{"compound": "BaLa2Mn3", "space_group": "P4222", "method": "ML-r2SCAN meta-GGA", "g(EF) [per eV per atom]": 0.83}
{"compound": "EuNi4Sb2", "space_group": "P42/mnm", "method": "ML-r2SCAN+rVV10", "magnetization [T]": 0.012}
{"compound": "MgNiAg6", "space_group": "P4/mmm", "method": "ML-r2SCAN meta-GGA", "DFT+SOC formation energy [eV atom⁻¹]": 0.00}
{"compound": "Ag6CrF12", "space_group": "R-3", "method": "ML-r2SCAN meta-GGA", "ħω_p (max) [eV]": 0.60}
{"compound": "K4Li2ThAg2SnSe8", "space_group": "Pc", "method": "ML-r2SCAN+rVV10 shifted to the HSE06 gap", "optical birefringence at 589 nm": 0.126}
{"compound": "BaRh2In2", "space_group": "C2/m", "method": "ML-r2SCAN meta-GGA", "elastic modulus c12 [GPa]": 48}
{"compound": "Cu2HgSiTe4", "space_group": "Pnma", "method": "ML-r2SCAN+rVV10", "cohesive energy Ec [eV atom⁻¹]": 3.07}
{"compound": "In0.4375Ga0.5625P/Al0.375Ga0.625As heterostructure, strained to InAs0.25P0.75 (110)", "method": "ML-HSE06 + SOC", "estimated band gap Eg of In0.4375Ga0.5625P [eV]": 0.91}